Task: estimate the ML-hybrid DFT (HSE06) result for Sr2Cu4SnGe3 [No. 115].
Answer: predicted band gap 0.00 eV

Task: estimate the ML-hybrid DFT (HSE06) result for Na6PtBr8 [No. 225].
Answer: predicted band gap 2.78 eV

Task: estimate the ML-hybrid DFT (HSE06) result for Lu2IBr5 [No. 148].
Answer: predicted band gap 4.71 eV

Task: estimate the ML-hybrid DFT (HSE06) result for YInO2Se [P21/m].
Answer: predicted band gap 2.57 eV

Q: What does ML-hybrid DFT (HSE06) give for Zr5C2N4 [No. 8]?
A: The predicted band gap is 0.15 eV.

Task: estimate the ML-hybrid DFT (HSE06) result for Rb2K3PuO6 [No. 12].
Answer: predicted band gap 3.60 eV

Q: What does ML-hybrid DFT (HSE06) give for Nd2Y3Sc3S12 [No. 1] (remark: 4f levels left out)?
A: The predicted band gap is 2.55 eV.

Q: What does ML-hybrid DFT (HSE06) give for LaScNb2In3B2Ru5 [No. 65]?
A: The predicted band gap is 0.00 eV.

Task: estimate the ML-hybrid DFT (HSE06) result for Mg31ReC48 [No. 8].
Answer: predicted band gap 1.26 eV

Q: What does ML-hybrid DFT (HSE06) give for Cd3(SO4)2(OH)2·H2O [No. 15]?
A: The predicted band gap is 5.03 eV.

Q: What does ML-hybrid DFT (HSE06) give for Mn3RuO4 [No. 2]?
A: The predicted band gap is 0.98 eV.

Task: estimate the ML-hybrid DFT (HSE06) result for Ba3V2O7 [No. 139].
Answer: predicted band gap 2.17 eV